Machine-learning estimates, not calculations

Calculations on Fm-3m Au(111) on Pm-3m K3AuO(110) with ML-r²SCAN+rVV10 (remark: this method failed a lab check: work of separation) yield a work of separation W_sep of 0.6 J/m^2.
Calculations on an YH2(110)/ScB2(11-20) stack with ML-r²SCAN+rVV10 yield a work of separation W_sep of 2.91 J/m^2.
With ML-r²SCAN+rVV10, we obtain for a hexagonal YSi2(10-11)/NbB(111) stack a work of separation W_sep of 3.06 J/m^2.
Calculations on a Ba2Nb5O9(001)/Al(100) stack with ML-r²SCAN+rVV10 yield a work of separation W_sep of 1.25 J/m^2.